Ti2ScO6 in No. 102
functional: ML-r2SCAN+U
formation energy: -3.20 eV/atom